Predictions of a model fitted to DFT (not calculations)

ML-r²SCAN with HSE06 band edges run on orthorhombic iron ditelluride (Pnnm), selenium on the tellurium site (SeTe), in the growth that favours it most (remark: further charges may be stable) finished: defect formation energy at the valence band maximum (q = +2) = 0.8 eV